# Neural-network predictions for known or invented materials (not first-principles results)

When Cu substituting for Se in Mg₄SnSe₆ (Cc) is calculated with ML-HSE (remark: further charges may be stable), the transition level above valence band (+1/0) is 1.72 eV.
When amorphous Si₀.₇₈B₀.₁₅La₀.₀₇O₀.₄₀₅N₀.₉₉ is calculated with ML-r2SCAN+rVV10 (remark: a learned potential made the glass), the Young's modulus is 172 GPa.
When LaNi₄Zn₈(1 0 0) (I4/mmm) is calculated with ML-RPBE, the adsorption energy of CO by RPBE is -1.33 eV.
We ran ML-r²SCAN on V₃Cu(1 1 1) (Pm3̄n) and found that its surface energy is 2.57 J/m².
We ran ML-r2SCAN+rVV10 with HSE06 band edges on Bi(0001)/single-layer MoTe₂ (remark: this method failed a lab check) and found that its electron barrier is 0.30 eV.
We ran ML-r2SCAN+rVV10 on CsFeS2 (C2/c) (remark: without LO-TO splitting) and found that its highest zone-center phonon is 390 cm⁻¹.
We ran ML-r2SCAN+U on Li₂FeYO₄ (I4̄m2) and found that its formation energy is -2.57 eV per atom.
When Mg₆Ta₉Mn₂Zn₁₂Ru₃₂Pt₃(1 0 0) (Amm2) is calculated with ML-r2SCAN+rVV10, the surface energy is 2.44 J/m².
When Ca substituting for Y in BaY₂Sn₂O₇F₂ (P1̄) is calculated with ML-HSE (remark: further charges may be stable), the transition level above valence band (+1/0) is 0.48 eV.
We ran ML-HSE06 + SOC on the Al₀.₅₆₂₅Ga₀.₄₃₇₅As/In₀.₂₅Al₀.₃₁₂₅Ga₀.₄₃₇₅As heterojunction, coherently strained to (001)-oriented InAs₀.₆₈₇₅Sb₀.₃₁₂₅ (remark: this method failed a lab check) and found that its hole barrier from the first layer into the second is -0.05 eV.
When the Ta₃Co–amorphous SiO₂ interface is calculated with ML-r²SCAN (remark: a learned potential made the glass), the unrelaxed work of separation is 2.27 J/m².
We ran ML-r²SCAN on copper(II) phosphate(1 0 0) (P2₁/c) and found that its surface energy is 0.64 J/m².